Source of all values: a machine-learned model estimating the named method's output, not calculations or measurements. Some random noise has been added.

Note on the vacancy-centred SbV cluster in silicon (Si) with interstitial Mo attached: interstitial trapping energy (energy before capture minus energy after, neutral charge states throughout) with ML-predicted HSE06 is 2.9 eV.
Evaluating the segregation energy (negative when the best interface site is more stable than a site inside the semiconductor) for the Cl interstitial located at the Si(110)/Sr (fcc) boundary (remark: an idealized interface) with ML-predicted r²SCAN gives -7.47 eV.
For the relaxed interfacial work of separation of Cd(0001) on B-ended aluminium diboride-type HfB$_2$(0001) with 9.8 C atoms per square nanometre trapped beneath the film (remark: this method has passed no lab check, and failed one on pairs that react), ML-predicted r2SCAN+rVV10 yields about 0.9 J/m².
ML-predicted r²SCAN predicts the relaxed adhesion energy (work per area to split the interface, minimized over which surface keeps the impurity) for the K(110)/molybdenum disilicide-type WSi$_2$(001) stack with a sheet density of 3.2e14 Zr atoms per cm² between the layers (remark: not checked against measurements) to be 0.8 J/m².
The table lists the ML-predicted HSE06 binding energy (positive if they attract) (between neutral defects) for a Be–Ti defect pair (Be_{Si}–Ti_{i}) in Si as 2.8 eV.
The ML-predicted r²SCAN functional places the segregation energy per dopant atom for the Zr$_5$Pb$_3$ (relaxed from COD 1522609)/Si(001) heterointerface hosting a single O interstitial (remark: an idealized interface) at -1.6 eV.
In the case of the Hf_i-Sc_i associate in diamond cubic silicon, the binding energy (neutral defects, positive if bound) from ML-predicted HSE06 is 1.65 eV.
ML-predicted r²SCAN | substitutional Se at the junction of Fe$_3$Si and Si(111) (remark: an idealized interface) | interfacial segregation energy (energy at the preferred interface site, taking the semiconductor interior as zero) | -1.60 eV
Estimated relaxed film-substrate work of separation for Cu(111) in contact with N-ended TaN(10$\bar{1}$2) (tungsten carbide type) across an interface containing H at 0.50 monolayer coverage (remark: not checked against measurements) (ML-predicted r²SCAN): about 1.1 J/m².
The entry for a film of Re(0001) on CrB-type VB(111) with an amount of C equivalent to 0.69 ML at the interface (remark: not checked against measurements) records the ML-predicted r²SCAN relaxed work of separation (cost per unit area of detaching the film, with the impurity on the more favourable face) as 3.99 J/m².
When a defect pair of Fe at the Hf position and a vacancy on the Si sublattice (FeHf–VSi) in hafnon (HfSiO₄) is treated with ML-predicted HSE06, the pairing energy (> 0 is attractive) for neutral pair from neutral constituents is 1.84 eV.
At the ML-predicted HSE06 level, the E_b (neutral defects, isolated defects minus complex) for the Bi_O–Te_O pair in MgO (Fm-3m) is 1.21 eV.
The ML-predicted HSE06 value of the interstitial trapping energy for a monovacancy with one P substituted in its first shell in diamond cubic silicon with an extra Ti atom between lattice sites attached (remark: all defects neutral) is 3.2 eV.
